Surrogate-model predictions for known or invented materials (not first-principles results):

Calculations on amorphous ScGeON (27.1 at.% Sc, 14.6 at.% Ge, 35 at.% O and 23.3 at.% N) with ML-r²SCAN+rVV10 (remark: a learned potential made the glass) yield a mass per unit volume of 4.18 g/cm3.

With ML-DFT-r2SCAN, we obtain for amorphous Zr-Y-Al (29 at.% Y and 24 at.% Al, balance Zr) (remark: a learned potential made the glass) a mass per unit volume of 5.14 g/cm3.

With ML-r²SCAN+rVV10, we obtain for amorphous Si68Mo15P10Ge7 oxide (remark: a learned potential made the glass) a mass per unit volume of 2.75 g/cm3.

Calculations on amorphous Hf-Lu-O (cation ratio Hf:Lu = 92:8) with ML-r²SCAN+rVV10 (remark: a learned potential made the glass) yield a mass per unit volume of 9.51 g/cm3.

With ML-r²SCAN+rVV10, we obtain for amorphous germanium boron zinc oxide (Ge0.39B0.36Zn0.25O1.57) (remark: a learned potential made the glass) a mass per unit volume of 3.73 g/cm3.

With ML-r²SCAN+rVV10, we obtain for amorphous In-Te-Si (37 at.% Te and 18 at.% Si, balance In) (remark: a learned potential made the glass) a mass per unit volume of 5.60 g/cm3.

Calculations on amorphous Cr65La25Sc6Pb4 oxide with ML-r²SCAN+rVV10 (remark: a learned potential made the glass) yield a mass per unit volume of 4.97 g/cm3.

With ML-r²SCAN+rVV10, we obtain for amorphous Si20Te60Se20 (remark: a learned potential made the glass) a mass per unit volume of 4.64 g/cm3.

Calculations on amorphous Ti62Sn38 oxide with ML-r²SCAN+rVV10 (remark: a learned potential made the glass) yield a mass per unit volume of 5.01 g/cm3.

Calculations on amorphous Al-doped La2O3 (23 cation % Al) with ML-r²SCAN+rVV10 (remark: a learned potential made the glass) yield a mass per unit volume of 5.73 g/cm3.

Calculations on amorphous SiTiON (35.6 at.% Si, 5.8 at.% Ti, 10 at.% O and 48.6 at.% N) with ML-r²SCAN+rVV10 (remark: a learned potential made the glass) yield a mass per unit volume of 3.11 g/cm3.

Calculations on amorphous As32Cu7Ge61 with ML-r²SCAN+rVV10 (remark: a learned potential made the glass) yield a mass per unit volume of 5.30 g/cm3.

Calculations on amorphous ZrHfON (29.5 at.% Zr, 5.6 at.% Hf, 54.5 at.% O and 10.4 at.% N) with ML-r²SCAN+rVV10 (remark: a learned potential made the glass) yield a mass per unit volume of 6.23 g/cm3.

With ML-r²SCAN+rVV10, we obtain for amorphous indium silicon aluminum tin oxide (In0.37Si0.29Al0.18Sn0.16O1.725) (remark: a learned potential made the glass) a mass per unit volume of 4.89 g/cm3.

Calculations on amorphous silicon magnesium calcium oxide (Si0.75Mg0.14Ca0.11O1.75) with ML-r²SCAN+rVV10 (remark: a learned potential made the glass) yield a mass per unit volume of 2.47 g/cm3.

Calculations on amorphous niobium germanium titanium tellurium oxide (Nb0.48Ge0.21Ti0.17Te0.14O2.24) with ML-r²SCAN+rVV10 (remark: a learned potential made the glass) yield a mass per unit volume of 4.36 g/cm3.

With ML-r²SCAN+rVV10, we obtain for amorphous Si93Ca7 oxynitride with 27% N (remark: a learned potential made the glass) a mass per unit volume of 2.54 g/cm3.

With ML-r²SCAN+rVV10, we obtain for amorphous As-Zr-In (16 at.% Zr and 5 at.% In, balance As) (remark: a learned potential made the glass) a mass per unit volume of 5.44 g/cm3.

With ML-r²SCAN+rVV10, we obtain for amorphous Fe69Al11B10Ca10 oxide (remark: a learned potential made the glass) a mass per unit volume of 4.36 g/cm3.

Calculations on amorphous Ti50La33Hf17 oxide with ML-r²SCAN+rVV10 (remark: a learned potential made the glass) yield a mass per unit volume of 5.78 g/cm3.

Calculations on amorphous Sb37Ge21Se42 with ML-r²SCAN+rVV10 (remark: a learned potential made the glass) yield a mass per unit volume of 5.26 g/cm3.

With ML-r²SCAN+rVV10, we obtain for amorphous zinc tin indium germanium oxide (Zn0.33Sn0.33In0.19Ge0.15O1.575) (remark: a learned potential made the glass) a mass per unit volume of 6.09 g/cm3.

Calculations on amorphous Ti/Zr-doped HfO2 (7 cation % Ti and 7 cation % Zr) with ML-r²SCAN+rVV10 (remark: a learned potential made the glass) yield a mass per unit volume of 8.90 g/cm3.

With ML-r²SCAN+rVV10, we obtain for amorphous Nb53Fe40Si7 oxide (remark: a learned potential made the glass) a mass per unit volume of 4.43 g/cm3.

With ML-r²SCAN+rVV10, we obtain for amorphous Te-Ge-Ga (42 at.% Ge and 12 at.% Ga, balance Te) (remark: a learned potential made the glass) a mass per unit volume of 5.43 g/cm3.

With ML-r²SCAN+rVV10, we obtain for amorphous strontium tantalum oxide (Sr0.67Ta0.33O1.495) (remark: a learned potential made the glass) a mass per unit volume of 5.77 g/cm3.

With ML-r²SCAN+rVV10, we obtain for amorphous tungsten aluminum oxide (W0.66Al0.34O2.49) (remark: a learned potential made the glass) a mass per unit volume of 4.90 g/cm3.

With ML-r²SCAN+rVV10, we obtain for amorphous B-Si-O (cation ratio B:Si = 92:8) (remark: a learned potential made the glass) a mass per unit volume of 2.05 g/cm3.

With ML-r²SCAN+rVV10, we obtain for amorphous BSiON (31.1 at.% B, 9.8 at.% Si, 44.9 at.% O and 14.2 at.% N) (remark: a learned potential made the glass) a mass per unit volume of 2.05 g/cm3.

With ML-r²SCAN+rVV10, we obtain for amorphous AlSiON (40.6 at.% Al, 2.1 at.% Si, 41.2 at.% O and 16 at.% N) (remark: a learned potential made the glass) a mass per unit volume of 3.11 g/cm3.

Calculations on amorphous Ti-Se-As (35 at.% Se and 29 at.% As, balance Ti) with ML-r²SCAN+rVV10 (remark: a learned potential made the glass) yield a mass per unit volume of 4.69 g/cm3.

With ML-r²SCAN+rVV10, we obtain for amorphous HfZrON (23.1 at.% Hf, 15.4 at.% Zr, 30.8 at.% O and 30.8 at.% N) (remark: a learned potential made the glass) a mass per unit volume of 8.28 g/cm3.